At the ML-r2SCAN level, a neutral Mg-site vacancy in YMg2Pt (Cmcm, no. 63) (Mg-rich limit) shows an energy of formation of 1.58 eV.
According to ML-r2SCAN, Rh alloyed with Be (T = 550 K) has a free energy change per solute atom on segregation from the bulk to grain boundaries of -0.60 eV.
At the ML-r2SCAN level, a film of PdCoO2 on SiGe(100) shows an interfacial energy σ of -3.92 J/m^2.
According to ML-r2SCAN+U+rVV10, Fe2(Zr2O4)(HPO4)2·2H2O (P-1, no. 2) (remark: without LO-TO splitting) has an ω_max(Γ) of 3540 cm-1.
According to ML-r2SCAN, CsH3F4 (R-3c, no. 167) has a hole effective mass mp* of 14.6 m₀.
According to ML-HSE06, ordered LiInSe1.5Te0.5 (C2, no. 5) has a predicted energy band gap of 2.36 eV.
At the ML-r2SCAN level, Eu9Zr5B4C3Se3 (P-62m, no. 189) shows a G of 44.6 GPa.
At the ML-r2SCAN level, melt-quenched amorphous germanium lanthanum oxynitride (La/(Ge+La) = 0.39, N/(N+O) = 0.32) (remark: a learned potential made the glass) shows a predicted bandgap energy with band tails included of 2.95 eV.